{"formula": "1L bismuth selenide supported on lead(110)", "xc": "ML-r²SCAN+rVV10", "unrelaxed work of separation [J/m²]": 0.47}
{"formula": "1L bismuth oxychloride supported on graphite", "xc": "ML-r²SCAN+rVV10", "unrelaxed work of separation [J/m²]": 0.25}
{"formula": "monolayer PtS2 on Mg(0001)", "xc": "ML-r²SCAN+rVV10", "unrelaxed work of separation [J/m²]": 2.00}
{"formula": "monolayer ZrSe3 on Rh(100)", "xc": "ML-r²SCAN+rVV10", "unrelaxed work of separation [J/m²]": 2.52}
{"formula": "1L gallium telluride supported on yttrium(0001)", "xc": "ML-r²SCAN+rVV10", "unrelaxed work of separation [J/m²]": 3.02}
{"formula": "1L WSSe (Se side down) supported on gold(110)", "xc": "ML-r²SCAN+rVV10", "unrelaxed work of separation [J/m²]": 0.73}
{"formula": "monolayer BiOBr on Cd(10-10)", "xc": "ML-r²SCAN+rVV10", "unrelaxed work of separation [J/m²]": 0.28}
{"formula": "1L titanium trisulfide supported on hafnium nitride (100)", "xc": "ML-r²SCAN+rVV10", "unrelaxed work of separation [J/m²]": 3.55}
{"formula": "1L zirconium nitride chloride supported on vanadium ditelluride", "xc": "ML-r²SCAN+rVV10", "unrelaxed work of separation [J/m²]": 0.24}
{"formula": "1L zirconium nitride chloride supported on niobium carbide (100)", "xc": "ML-r²SCAN+rVV10", "unrelaxed work of separation [J/m²]": 0.64}
{"formula": "monolayer PtS2 on TiC(100)", "xc": "ML-r²SCAN+rVV10", "unrelaxed work of separation [J/m²]": 0.69}
{"formula": "monolayer antimonene on Pd(110)", "xc": "ML-r²SCAN+rVV10", "unrelaxed work of separation [J/m²]": 3.13}
{"formula": "monolayer MoS2 on Fe(100)", "xc": "ML-r²SCAN+rVV10", "unrelaxed work of separation [J/m²]": 1.57}
{"formula": "1L bismuth selenide supported on PtTe", "xc": "ML-r²SCAN+rVV10", "unrelaxed work of separation [J/m²]": 0.31}
{"formula": "1L zirconium trisulfide supported on tantalum diselenide", "xc": "ML-r²SCAN+rVV10", "unrelaxed work of separation [J/m²]": 0.28}
{"formula": "monolayer MoS2 on In(101)", "xc": "ML-r²SCAN+rVV10", "unrelaxed work of separation [J/m²]": 0.46}
{"formula": "1L bismuth telluride supported on nickel(111)", "xc": "ML-r²SCAN+rVV10", "unrelaxed work of separation [J/m²]": 1.48}
{"formula": "1L lead iodide supported on cadmium(10-10)", "xc": "ML-r²SCAN+rVV10", "unrelaxed work of separation [J/m²]": 0.25}
{"formula": "1L tin monoxide supported on vanadium disulfide", "xc": "ML-r²SCAN+rVV10", "unrelaxed work of separation [J/m²]": 0.26}
{"formula": "1L tin selenide supported on titanium nitride (100)", "xc": "ML-r²SCAN+rVV10", "unrelaxed work of separation [J/m²]": 0.79}
{"formula": "1L phosphorene supported on CuZn(110)", "xc": "ML-r²SCAN+rVV10", "unrelaxed work of separation [J/m²]": 1.00}
{"formula": "1L titanium trisulfide supported on iridium ditelluride", "xc": "ML-r²SCAN+rVV10", "unrelaxed work of separation [J/m²]": 0.33}
{"formula": "1L indium monoselenide supported on palladium(111)", "xc": "ML-r²SCAN+rVV10", "unrelaxed work of separation [J/m²]": 1.16}
{"formula": "1L gallium telluride supported on iridium ditelluride", "xc": "ML-r²SCAN+rVV10", "unrelaxed work of separation [J/m²]": 0.27}
{"formula": "1L tin diselenide supported on aluminum(100)", "xc": "ML-r²SCAN+rVV10", "unrelaxed work of separation [J/m²]": 5.86}
{"formula": "monolayer SnO on TaN(110)", "xc": "ML-r²SCAN+rVV10", "unrelaxed work of separation [J/m²]": 1.92}
{"formula": "1L zirconium trisulfide supported on zirconium silicon telluride", "xc": "ML-r²SCAN+rVV10", "unrelaxed work of separation [J/m²]": 0.28}
{"formula": "1L hafnium diselenide supported on gold(111)", "xc": "ML-r²SCAN+rVV10", "unrelaxed work of separation [J/m²]": 0.58}
{"formula": "1L zirconium trisulfide supported on tin(100)", "xc": "ML-r²SCAN+rVV10", "unrelaxed work of separation [J/m²]": 0.36}
{"formula": "1L tin monosulfide supported on titanium ditelluride", "xc": "ML-r²SCAN+rVV10", "unrelaxed work of separation [J/m²]": 0.33}
{"formula": "1L gallium selenide supported on Ta2Se", "xc": "ML-r²SCAN+rVV10", "unrelaxed work of separation [J/m²]": 0.28}
{"formula": "1L molybdenum ditelluride supported on tin(100)", "xc": "ML-r²SCAN+rVV10", "unrelaxed work of separation [J/m²]": 0.42}